Estimates for ideal, clean interfaces

With estimated r2SCAN+rVV10, we obtain for cubic niobium monoxide (100) grown on hexagonal CaAgP (10-10) (remark: this method failed a lab check: work of separation) a work of separation of 2.7 J/m².